1. amorphous SiO2/HfO2 with an oxide layer of 50% Mg and 50% Sr: ML-r²SCAN (remark: a learned potential made the glass; this method failed a lab check; the HfO2 is largely crystalline) threshold voltage shift -0.820 V
2. (Mo,Ge)O$_x$-inserted amorphous SiO$_2$/HfO$_2$ (inserted cations: 50% Mo, 50% Ge): ML-r²SCAN (remark: a learned potential made the glass; this method failed a lab check; the HfO2 is largely crystalline) threshold voltage shift -0.181 V
3. (Li,Y)O$_x$-inserted amorphous SiO$_2$/HfO$_2$ (inserted cations: 75% Li, 25% Y): ML-r²SCAN (remark: a learned potential made the glass; this method failed a lab check; the HfO2 is largely crystalline) threshold voltage shift -0.757 V
4. (Li,U)O$_x$-inserted amorphous SiO$_2$/HfO$_2$ (inserted cations: 50% Li, 50% U): ML-r²SCAN (remark: a learned potential made the glass; this method failed a lab check; the HfO2 is largely crystalline) threshold voltage shift -0.594 V
5. (Mg,V)O$_x$-inserted amorphous SiO$_2$/HfO$_2$ (inserted cations: 75% Mg, 25% V): ML-r²SCAN (remark: a learned potential made the glass; this method failed a lab check; the HfO2 is largely crystalline) threshold voltage shift -0.272 V
6. amorphous SiO2/HfO2 with an oxide layer of 50% Sc and 50% Ra: ML-r²SCAN (remark: a learned potential made the glass; this method failed a lab check; the HfO2 is largely crystalline) threshold voltage shift -0.690 V
7. (Pr,Zr)O$_x$-inserted amorphous SiO$_2$/HfO$_2$ (inserted cations: 50% Pr, 50% Zr): ML-r²SCAN (remark: a learned potential made the glass; this method failed a lab check; the HfO2 is largely crystalline) threshold voltage shift -0.373 V
8. (Sc,Th)O$_x$-inserted amorphous SiO$_2$/HfO$_2$ (inserted cations: 50% Sc, 50% Th): ML-r²SCAN (remark: a learned potential made the glass; this method failed a lab check; the HfO2 is largely crystalline) threshold voltage shift -0.261 V
9. amorphous SiO$_2$–HfO$_2$ dielectric stack whose Mo–Lu–O interlayer contains 10.9×10¹⁴ cations per square centimetre (50% Mo and 50% Lu): ML-r²SCAN (remark: a learned potential made the glass; this method failed a lab check; the HfO2 is largely crystalline) threshold voltage shift -0.114 V
10. (Lu,Nb)O$_x$-inserted amorphous SiO$_2$/HfO$_2$ (inserted cations: 50% Lu, 50% Nb): ML-r²SCAN (remark: a learned potential made the glass; this method failed a lab check; the HfO2 is largely crystalline) threshold voltage shift -0.066 V
11. amorphous SiO2/HfO2 with an oxide layer of 75% Ca and 25% W: ML-r²SCAN (remark: a learned potential made the glass; this method failed a lab check; the HfO2 is largely crystalline) threshold voltage shift -0.674 V
12. (Pa,Sr)O$_x$-inserted amorphous SiO$_2$/HfO$_2$ (inserted cations: 75% Pa, 25% Sr): ML-r²SCAN (remark: a learned potential made the glass; this method failed a lab check; the HfO2 is largely crystalline) threshold voltage shift -0.366 V
13. (Pa,Pb)O$_x$-inserted amorphous SiO$_2$/HfO$_2$ (inserted cations: 75% Pa, 25% Pb): ML-r²SCAN (remark: a learned potential made the glass; this method failed a lab check; the HfO2 is largely crystalline) threshold voltage shift -0.320 V
14. (Ac,Sc)O$_x$-inserted amorphous SiO$_2$/HfO$_2$ (inserted cations: 75% Ac, 25% Sc): ML-r²SCAN (remark: a learned potential made the glass; this method failed a lab check; the HfO2 is largely crystalline) threshold voltage shift -0.518 V
15. amorphous SiO2/HfO2 with an oxide layer of 75% Ra and 25% Tb: ML-r²SCAN (remark: a learned potential made the glass; this method failed a lab check; the HfO2 is largely crystalline) threshold voltage shift -0.946 V
16. (Lu,Yb)O$_x$-inserted amorphous SiO$_2$/HfO$_2$ (inserted cations: 50% Lu, 50% Yb): ML-r²SCAN (remark: a learned potential made the glass; this method failed a lab check; the HfO2 is largely crystalline) threshold voltage shift -0.262 V
17. (Sc,Zr)O$_x$-inserted amorphous SiO$_2$/HfO$_2$ (inserted cations: 50% Sc, 50% Zr): ML-r²SCAN (remark: a learned potential made the glass; this method failed a lab check; the HfO2 is largely crystalline) threshold voltage shift -0.088 V
18. (Ce,Sn)O$_x$-inserted amorphous SiO$_2$/HfO$_2$ (inserted cations: 50% Ce, 50% Sn): ML-r²SCAN (remark: a learned potential made the glass; this method failed a lab check; the HfO2 is largely crystalline) threshold voltage shift -0.310 V
19. (Ce,Po)O$_x$-inserted amorphous SiO$_2$/HfO$_2$ (inserted cations: 50% Ce, 50% Po): ML-r²SCAN (remark: a learned potential made the glass; this method failed a lab check; the HfO2 is largely crystalline) threshold voltage shift -0.709 V
20. amorphous SiO$_2$–HfO$_2$ dielectric stack whose In–Nb–O interlayer contains 10.9×10¹⁴ cations per square centimetre (50% In and 50% Nb): ML-r²SCAN (remark: a learned potential made the glass; this method failed a lab check; the HfO2 is largely crystalline) threshold voltage shift -0.139 V
21. (Ba,Tl)O$_x$-inserted amorphous SiO$_2$/HfO$_2$ (inserted cations: 50% Ba, 50% Tl): ML-r²SCAN (remark: a learned potential made the glass; this method failed a lab check; the HfO2 is largely crystalline) threshold voltage shift -1.284 V
22. (Ge,Pb)O$_x$-inserted amorphous SiO$_2$/HfO$_2$ (inserted cations: 75% Ge, 25% Pb): ML-r²SCAN (remark: a learned potential made the glass; this method failed a lab check; the HfO2 is largely crystalline) threshold voltage shift -0.412 V
23. amorphous SiO$_2$–HfO$_2$ dielectric stack whose W–Yb–O interlayer contains 10.9×10¹⁴ cations per square centimetre (50% W and 50% Yb): ML-r²SCAN (remark: a learned potential made the glass; this method failed a lab check; the HfO2 is largely crystalline) threshold voltage shift -0.102 V
24. (In,W)O$_x$-inserted amorphous SiO$_2$/HfO$_2$ (inserted cations: 75% In, 25% W): ML-r²SCAN (remark: a learned potential made the glass; this method failed a lab check; the HfO2 is largely crystalline) threshold voltage shift -0.166 V
25. a-SiO$_2$/tungsten oxide/a-HfO$_2$ heterostructure: ML-r²SCAN (remark: a learned potential made the glass; this method failed a lab check; the HfO2 is largely crystalline) threshold voltage shift -0.222 V
26. (Rb,Lu)O$_x$-inserted amorphous SiO$_2$/HfO$_2$ (inserted cations: 75% Rb, 25% Lu): ML-r²SCAN (remark: a learned potential made the glass; this method failed a lab check; the HfO2 is largely crystalline) threshold voltage shift -1.687 V
27. amorphous SiO2/HfO2 with an oxide layer of 75% Mg and 25% Ta: ML-r²SCAN (remark: a learned potential made the glass; this method failed a lab check; the HfO2 is largely crystalline) threshold voltage shift -0.256 V
28. amorphous SiO$_2$/HfO$_2$ interface with 3.6×10¹⁴ gadolinium atoms per cm² added as an oxide layer: ML-r²SCAN (remark: a learned potential made the glass; this method failed a lab check; the HfO2 is largely crystalline) threshold voltage shift -0.446 V
29. amorphous SiO2/HfO2 with an oxide layer of 75% Li and 25% In: ML-r²SCAN (remark: a learned potential made the glass; this method failed a lab check; the HfO2 is largely crystalline) threshold voltage shift -0.760 V
30. (Sn,Yb)O$_x$-inserted amorphous SiO$_2$/HfO$_2$ (inserted cations: 75% Sn, 25% Yb): ML-r²SCAN (remark: a learned potential made the glass; this method failed a lab check; the HfO2 is largely crystalline) threshold voltage shift -0.052 V
31. amorphous SiO$_2$/HfO$_2$ interface with 10.9×10¹⁴ scandium atoms per cm² added as an oxide layer: ML-r²SCAN (remark: a learned potential made the glass; this method failed a lab check; the HfO2 is largely crystalline) threshold voltage shift -0.118 V
32. (Ti,B)O$_x$-inserted amorphous SiO$_2$/HfO$_2$ (inserted cations: 75% Ti, 25% B): ML-r²SCAN (remark: a learned potential made the glass; this method failed a lab check; the HfO2 is largely crystalline) threshold voltage shift -0.097 V